crystal	symmetry	case	theory	remark	result
R-3m MgAl2Se4(0001) on F-43m BP(110)	-	-	ML-r²SCAN+rVV10 with HSE06 band edges	-	valence offset (film less substrate) 0.5 eV
Cu3AsSeS3	Cm	(010) surface	ML-r²SCAN+rVV10	-	surface energy 0.5 J/m2
(001)-oriented KAg₆Se₄ surface	I4/mmm	-	ML-r²SCAN	-	work function 3.1 eV
Au (111) [Fm3̄m] covered by TiSi₂ (111) [Fddd]	-	-	ML-r²SCAN+rVV10	this method failed a lab check	work of separation 2.2 J/m²
a-La₀.₄₅P₀.₃₄Hf₀.₁₈Ga₀.₀₃O₁.₉₃	-	-	ML-r²SCAN	a learned potential made the glass	static dielectric constant 15
AgCuF₆	P1̄	-	ML-r²SCAN	-	electron effective mass 2.7 m_e
PdSi2	I41/amd	(001) surface	ML-r²SCAN	-	work function 4.7 eV
BaBiTaO6	P-31c	-	ML-r²SCAN	-	hole mass 5 m_e